Surrogate-model predictions

germanium(110) on a gadolinium scandate (100) substrate | ML-estimated r2SCAN+rVV10 | work per unit area to separate the interface into two free surfaces: 1.33 J/m2
Im-3m V(100) on Fm-3m Rb2O(111) | ML-estimated r2SCAN+rVV10 (remark: this method failed a lab check: work of separation) | work per unit area to separate the interface into two free surfaces: 0.42 J/m2
Im-3m Nb(110) on P21/m ZrSe3(101) | ML-estimated r2SCAN+rVV10 (remark: this method failed a lab check: work of separation) | work per unit area to separate the interface into two free surfaces: 2.9 J/m2
Pm-3m KMgH3(110) on I4/mmm Nd2O2Te(103) | ML-estimated r2SCAN+rVV10 | work per unit area to separate the interface into two free surfaces: 0.83 J/m2